{"formula": "GeH12S4N6O10", "sg": "R-3m", "xc": "ML-r²SCAN+rVV10", "hole effective mass mh* [m0]": 7}
{"formula": "MgHf11O20", "sg": "Cm", "xc": "ML-r²SCAN+U", "hole effective mass mh* [m0]": 4}
{"formula": "MnSb2Se4", "sg": "Pmmm", "xc": "ML-r²SCAN+rVV10", "hole effective mass mh* [m0]": 0.7}
{"formula": "Cs3KCl4", "sg": "Cmmm", "xc": "ML-r²SCAN+rVV10", "hole effective mass mh* [m0]": 3.1}
{"formula": "Li3BiWO6 (lithium bismuth tungsten oxide)", "sg": "C2", "xc": "ML-r²SCAN+U", "hole effective mass mh* [m0]": 1.8}
{"formula": "CrRhF6 (chromium rhodium fluoride)", "sg": "R-3", "xc": "ML-DFT-r2SCAN", "hole effective mass mh* [m0]": 7}
{"formula": "CsY(SO4)2", "sg": "P-3", "xc": "ML-DFT-r2SCAN", "hole effective mass mh* [m0]": 11}
{"formula": "BaSO4 (barium sulfate)", "sg": "P42/mcm", "xc": "ML-DFT-r2SCAN", "hole effective mass mh* [m0]": 4}
{"formula": "C26H26N2O3S", "sg": "P1", "xc": "ML-DFT-r2SCAN", "hole effective mass mh* [m0]": 14}
{"formula": "Ag2CaSnSe4", "sg": "I-4", "xc": "ML-r²SCAN+rVV10", "hole effective mass mh* [m0]": 1.1}
{"formula": "Sr4V2Ir2RuO15", "sg": "P21", "xc": "ML-DFT-r2SCAN", "hole effective mass mh* [m0]": 5}
{"formula": "CaLa2O2F4", "sg": "I4/mmm", "xc": "ML-r²SCAN+rVV10, averaged at 300 K", "average hole effective mass [m0]": 1.9}
{"formula": "Zn2SnB2Se6", "sg": "C2", "xc": "ML-r²SCAN+rVV10, averaged at 300 K", "average hole effective mass [m0]": 0.7}
{"formula": "La4Ti4O12NF", "sg": "F-43m", "xc": "ML-r²SCAN+U", "hole effective mass mh* [m0]": 4}
{"formula": "MgCd3IBr3F4", "sg": "C2/c", "xc": "ML-r²SCAN+rVV10, averaged at 300 K", "average hole effective mass [m0]": 1.9}
{"formula": "Ra3AlGe3N3O18", "sg": "P-3c1", "xc": "ML-DFT-r2SCAN", "hole effective mass mh* [m0]": 4}
{"formula": "H8C11N5O5F", "sg": "P21/c", "xc": "ML-r²SCAN+rVV10", "hole effective mass mh* [m0]": 8}
{"formula": "MgY4O7 (magnesium yttrium oxide)", "sg": "P-3m1", "xc": "ML-r²SCAN+rVV10", "hole effective mass mh* [m0]": 1.8}
{"formula": "NaSr3NbP4O16", "sg": "Cm", "xc": "ML-DFT-r2SCAN", "hole effective mass mh* [m0]": 9}
{"formula": "SrNi2(PO4)2", "sg": "Pbca", "xc": "ML-r²SCAN+U", "hole effective mass mh* [m0]": 15}
{"formula": "Rb3Tl2I5 (rubidium thallium iodide)", "sg": "C2/m", "xc": "ML-r²SCAN+rVV10", "hole effective mass mh* [m0]": 2.8}
{"formula": "C4H4Li2O6 (lithium tartrate)", "sg": "C2221", "xc": "ML-r²SCAN+rVV10", "hole effective mass mh* [m0]": 8}
{"formula": "Cs2LiP (cesium lithium phosphide)", "sg": "Cmcm", "xc": "ML-r²SCAN+rVV10", "hole effective mass mh* [m0]": 3.1}
{"formula": "PdSnCl6 (palladium tin chloride)", "sg": "P-31c", "xc": "ML-DFT-r2SCAN", "hole effective mass mh* [m0]": 11}
{"formula": "RaSn(BO3)2", "sg": "R-3m", "xc": "ML-DFT-r2SCAN", "hole effective mass mh* [m0]": 2.4}
{"formula": "LiRePbO4F3", "sg": "Pmc21", "xc": "ML-r²SCAN+rVV10", "hole effective mass mh* [m0]": 9}
{"formula": "La4Ti3O12 (lanthanum titanium oxide)", "sg": "P1", "xc": "ML-DFT-r2SCAN", "hole effective mass mh* [m0]": 6}
{"formula": "Ta2Mn3In3Co2F15", "sg": "Pm-3m", "xc": "ML-r²SCAN+U", "hole effective mass mh* [m0]": 8}
{"formula": "Li2Er6Mo9Se36O2", "sg": "P-3", "xc": "ML-DFT-r2SCAN", "hole effective mass mh* [m0]": 3.1}
{"formula": "Li2CdAs4O12", "sg": "R-3", "xc": "ML-r²SCAN+rVV10", "hole effective mass mh* [m0]": 5}
{"formula": "K2YUTe4 (potassium yttrium uranium telluride)", "sg": "P2/m", "xc": "ML-r²SCAN+rVV10", "hole effective mass mh* [m0]": 2.9}
{"formula": "Sc3RhS6", "sg": "F222", "xc": "ML-r²SCAN+rVV10", "hole effective mass mh* [m0]": 1.2}